Machine-learning estimates, not calculations

estimated r²SCAN+rVV10 predicts that Pmmn Ag3Sn(001) on P3121 IrGe4(10-11) has a W_sep of 1.39 J/m². estimated r²SCAN+rVV10 gives P-6m2 ZrTe(10-10) on Fm-3m NaCl(110) (remark: this method failed a lab check: work of separation) a W_sep of 0.27 J/m². estimated r²SCAN+rVV10 gives HoAs (100) deposited on LiC (011) (remark: this method failed a lab check: work of separation) a W_sep of 0.53 J/m². estimated r²SCAN+rVV10 gives TbZn (100) deposited on RuO2 (110) a W_sep of 5.62 J/m². estimated r²SCAN+rVV10 predicts that Sr (10-11) deposited on SrMg2Bi2 (0001) (remark: this method failed a lab check: work of separation) has a W_sep of 0.91 J/m². estimated r²SCAN+rVV10 predicts that PdTe (10-10) deposited on CaMg2N2 (10-11) (remark: this method failed a lab check: work of separation) has a W_sep of 0.72 J/m². estimated r²SCAN+rVV10 predicts that Pm-3m YbIn(111) on P63/mmc La(0001) has a W_sep of 2.09 J/m². estimated r²SCAN+rVV10 gives hexagonal Co (0001) deposited on RbHgF3 (110) (remark: this method failed a lab check: work of separation) a W_sep of 1.61 J/m². estimated r²SCAN+rVV10 predicts that ZrB2 (10-11) deposited on TaP (001) has a W_sep of 4.4 J/m². estimated r²SCAN+rVV10 predicts that BP (100) deposited on GeSe (100) has a W_sep of 1.64 J/m². estimated r²SCAN+rVV10 gives Hf(0001) on AlN(11−20) (wurtzite structure) (remark: this method failed its lab check) a W_sep of 2.72 J/m². estimated r²SCAN+rVV10 predicts that LaZn5 (0001) deposited on LaMg2 (111) has a W_sep of 2.44 J/m². estimated r²SCAN+rVV10 gives Mo (110)/HfO2 (210) (polar orthorhombic hafnia structure) (remark: this method failed a lab check: a work of adhesion's change between two substrates) a W_sep of 1.8 J/m². estimated r²SCAN+rVV10 gives Au (111) deposited on ZrTe2 (0001) a W_sep of 0.78 J/m². estimated r²SCAN+rVV10 gives P63/mmc Co(10-10) on P63/mmc Zr(0001) a W_sep of 4.52 J/m². estimated r²SCAN+rVV10 gives Ce (111)/TiAl-terminated Ti3AlN (111) (antiperovskite structure) (remark: this method has passed no lab check, and failed one on pairs that react) a W_sep of 2.85 J/m².